ML estimates for materials that may not exist (not calculations).

Q: What does ML-r²SCAN+rVV10 give for 2L-Bi$_{2}$Te$_{3}$ (remark: this method failed a lab check)?
A: The work of adhesion (W$_{ad}$) is 0.301 J/m^2.

Q: What does ML-r²SCAN+rVV10 give for 2L-MnSe (remark: this method failed a lab check)?
A: The work of adhesion (W$_{ad}$) is 0.350 J/m^2.

Q: What does ML-r²SCAN+rVV10 give for bilayer VOBr2 (remark: this method failed a lab check)?
A: The work of adhesion (W$_{ad}$) is 0.235 J/m^2.

Task: estimate the ML-r²SCAN+rVV10 result for bilayer TaCoTe4 (remark: this method failed a lab check).
Answer: work of adhesion (W$_{ad}$) 0.357 J/m^2

Task: estimate the ML-r²SCAN+rVV10 result for 2L-PdRe$_{2}$O$_{6}$ (remark: this method failed a lab check).
Answer: work of adhesion (W$_{ad}$) 0.494 J/m^2

Task: estimate the ML-r²SCAN+rVV10 result for 2L-Sr$_{3}$Se$_{4}$ (remark: this method failed a lab check).
Answer: work of adhesion (W$_{ad}$) 0.311 J/m^2

Task: estimate the ML-r²SCAN+rVV10 result for 2L-InSiSe$_{3}$ (remark: this method failed a lab check).
Answer: work of adhesion (W$_{ad}$) 0.251 J/m^2

Q: What does ML-r²SCAN+rVV10 give for 2L-HfTeS (remark: this method failed a lab check)?
A: The work of adhesion (W$_{ad}$) is 0.278 J/m^2.

Task: estimate the ML-r²SCAN+rVV10 result for 2L-TiOCl (remark: this method failed a lab check).
Answer: work of adhesion (W$_{ad}$) 0.223 J/m^2

Q: What does ML-r²SCAN+rVV10 give for 2L-PbSb$_{2}$Hf$_{4}$ (remark: this method failed a lab check)?
A: The work of adhesion (W$_{ad}$) is 0.450 J/m^2.

Task: estimate the ML-r²SCAN+rVV10 result for 2L-ZrNbS$_{4}$ (remark: this method failed a lab check).
Answer: work of adhesion (W$_{ad}$) 0.328 J/m^2

Task: estimate the ML-r²SCAN+rVV10 result for bilayer TaCl2 (remark: this method failed a lab check).
Answer: work of adhesion (W$_{ad}$) 0.241 J/m^2